# Estimates from a network trained on simulations for possibly hypothetical materials

Calculations on Rh₁₀Pt₁₂Ru₃Ag in Cm with ML-r2SCAN meta-GGA yield a resistivity times mean free path along worst axis of 11.2 ×10⁻¹⁶ Ω m².